Surrogate-model predictions

When the nearest-neighbour pair of a single Co interstitial and one Mo atom in place of a host Ga atom in β-Ga2O3 is calculated with ML-HSE06 (remark: shallow levels aren't counted), the thermodynamic +4/+3 level above the valence band is 1.56 eV.
We ran ML-estimated HSE06 on an I atom occupying an O site next to Ti replacing a Hf atom in monoclinic HfO2 and found that its neutral-state association energy is 2.66 eV.
We ran estimated HSE06 on Mg at a site normally held by C and Cl occupying one C site side by side in 4H-SiC (P63mc) and found that its binding energy (positive if they attract) (Cl_C(+2) + Mg_C(-2) → Cl_C–Mg_C(0)) is 2.13 eV.
When substitutional Zr on the Ca sublattice beside Se on the F site in fluorite CaF2 is calculated with ML-predicted HSE06, the binding energy of the neutral pair is 4.81 eV.
We ran estimated HSE06 on C on O's site next to interstitial Na in α-Al2O3 and found that its binding energy (positive if they attract) (C_O(0) + Na_i(+1) → C_O–Na_i(+1)) is 0.4 eV.
We ran ML-predicted HSE06 on Be occupying one Zn site immediately neighbouring Hf at a site normally held by Zn in zinc-blende ZnTe and found that its energy released by the reaction Be_Zn(0) + Hf_Zn(+2) → Be_Zn–Hf_Zn(+2) is 0.11 eV.
We ran ML-HSE06 on Al on Zr's site next to Ga on O's site in monoclinic ZrO2 (P21/c) (remark: shallow levels aren't counted) and found that its energy of the 0/-1 transition above the valence band top is 3.46 eV.
We ran ML-estimated HSE06 on a complex of substitutional cadmium on the indium sublattice and a W_In substitution in zinc-blende InP (remark: shallow levels aren't counted) and found that its transition level below conduction band (+2/+1) is 0.71 eV.